Estimates, from a fitted model

# ML-estimated fundamental band gap [eV]; ML-estimated T_m [K]
Rb3TeO4F 4.22 1133
Sr0.008Ca0.002GdCuO2 3.63 2032
GaSe3 1.75 835
cubic LiZn0.95Cd0.05Sb [F-43m] 1.01 1035
Zn0.6Ni0.4MoO4 2.51 1355
ScMgBr2Cl3 4.62 849
Ta3RbSe2O12 3.93 1368
W7Pt6Hf2O31 2.05 1516
Cu2ZnSnS0.9Se3.1 1.16 1119
PdLa2SeO7 2.17 1577
WLiRbS4 2.37 876
CdCu2GeSe3.61S0.39 1.35 1077
TlSbSe2S8 1.88 597
Se2Nd2O9 4.94 1303
tetragonal InSr2O3Cl [P4/nmm] 3.76 1777
ordered LiAlTe1.5Se0.5 3.05 1128
Cs5BiAs2.8P1.2Se12 1.53 795
SiIn2Ag2Se5.94Te0.06 1.72 1107
Ge0.9Sn0.1O 2.49 942
In2FeP3O12 2.96 1403
PbS0.12F1.88 4.50 919
Mo0.9Ti0.1S2 1.59 1485
Dy3WO6Cl3 3.56 1716
K0.2Rb0.8MnP 1.13 1230
LiP0.02S0.98O2 3.69 665
monoclinic CdH4Mo2O5 [P2_1/c] 3.09 827
Mn2Hg0.1Zn0.9Te3 1.95 1269
Os2La3P2S8 1.72 1683
Al2BaSiS6 4.05 1398
Sr2YPO6 [P21/c] 6.14 2216
Zn0.9Sr0.1P2O6 7.05 1122
Ba3K24Cs4S17 2.99 1183